Estimates, from a fitted model

For each compound: ML-estimated shear wave velocity [km/s]; ML-estimated thermal conductivity k [W/(cm K)]
Al3C (space group Pnma): 5.2, 0.28
W0.9Mo0.1C: 4.46, 0.9
Zr1.12Rh0.196Ir0.784Sb0.9: 2.56, 0.061
Cu2Ga0.2Ge0.8Se3: 2.08, 0.017
CsI2: 1.09, 0.0057
K8Zn15.89Cu2.11Sb28: 1.92, 0.015
Cu2.84Ag0.16SbSe4: 1.97, 0.020
K3Cd4SnSb5: 1.49, 0.0080
Hf0.112Zr1.008Ir0.98Sb0.9: 2.54, 0.060
RuP0.56As2.44: 3.41, 0.063
Cu0.31Ag0.69InTe2: 1.62, 0.014
CrSnTe3: 1.60, 0.012
NbSi3: 5.1, 0.27
CsSnAsI8: 1.13, 0.0033
YbIrSn (space group F-43m): 1.86, 0.08
Na1.45Sr1.55CdSb2: 2.06, 0.009
scandium monoxide: 4.97, 0.37
Mo2Si: 3.80, 0.20
In3Te: 1.37, 0.21
molybdenum dinitride: 5.01, 0.56
B10Te: 6.4, 0.34
KHgAlTe3: 1.42, 0.0049
PrNb4Ni2Ge2C2: 3.32, 0.13
La3BiS: 1.93, 0.063